A fitted model's guesses for possibly hypothetical materials (not calculations).

With ML-r2SCAN shifted to the HSE06 gap, we obtain for monoclinic AgBiGe₂O₆ (C2/c, #15) a long-wavelength index of refraction of 1.97.

With ML-r2SCAN shifted to the HSE06 gap+SOC, we obtain for rhombohedral LiCdBr₂ (R3̄m, #166) a long-wavelength index of refraction of 2.09.

With ML-r2SCAN+rVV10 shifted to the HSE06 gap, we obtain for orthorhombic N₂H₈MoSe₄ (Pnma, #62) a long-wavelength index of refraction of 2.57.

With ML-r2SCAN+rVV10 shifted to the HSE06 gap, we obtain for monoclinic OsTeSe₄ (C2/m, #12) a long-wavelength index of refraction of 4.51.